Properties predicted by machine learning for known or invented materials (not first-principles results)

Q: What does ML-r2SCAN give for the Pt₃Os/Al₂O₃ interface, with 2 O/nm² at the interface (remark: a learned potential made the glass)?
A: The work of separation with slabs frozen at the interface geometry is 1.63 J m-2.

Q: What does ML-r2SCAN give for the BeTi/HfSiO₄ interface (remark: a learned potential made the glass)?
A: The work of separation with slabs frozen at the interface geometry is 2.98 J m-2.